Estimates for ideal, clean interfaces

the Pnnm Pd2B(010)/Fm-3m Co(111) interface was studied in ML-estimated r2SCAN+rVV10, where its work of separation equals 3.2 J m-2.
Within ML-estimated r2SCAN+rVV10, the Fm-3m Ir(111)/P6/mmm SrPd5(10-10) interface is found to have a work of separation of 3.5 J m-2.
the I4/mcm Ir3Si(101)/P6_322 Ni3N(0001) interface was studied in ML-estimated r2SCAN+rVV10, where its work of separation equals 5 J m-2.
Within ML-estimated r2SCAN+rVV10, the P6_3mc KSnAs(10-10)/Pa-3 RuSe2(100) interface is found to have a work of separation of 0.9 J m-2.
Within ML-estimated r2SCAN+rVV10, Pb(111) on top of Ta2O5(111) (remark: this method failed a lab check: a work of adhesion's change between two substrates) is found to have a work of separation of 0.4 J m-2.
Within ML-estimated r2SCAN+rVV10, the P6_3/mcm Hf5Ge3(10-11)/Fm-3m Ag(110) interface is found to have a work of separation of 2.5 J m-2.
Within ML-estimated r2SCAN+rVV10, the Pnma CaSnO3(010)/P4/nmm AgLaOS(001) interface is found to have a work of separation of 1.6 J m-2.
Within ML-estimated r2SCAN+rVV10, the P4/nmm AgLaOS(102)/P4/nmm CaHI(001) interface is found to have a work of separation of 0.4 J m-2.
Ga(010) on top of Ta3N5(110) was studied in ML-estimated r2SCAN+rVV10 (remark: this method failed its lab check), where its work of separation equals 1.2 J m-2.
the R-3m CuRhO2(10-14)/I4_1/amd HfSiO4(100) interface was studied in ML-estimated r2SCAN+rVV10, where its work of separation equals 0.6 J m-2.
Within ML-estimated r2SCAN+rVV10, Cr(110) on Ga-ended Ti2GaC(0001) (211 MAX structure) (remark: this method has passed no lab check, and failed one on pairs that react) is found to have a work of separation of 3.8 J m-2.
Within ML-estimated r2SCAN+rVV10, the I-4 Ti3Ge(110)/Im-3m Cr(100) interface is found to have a work of separation of 2.8 J m-2.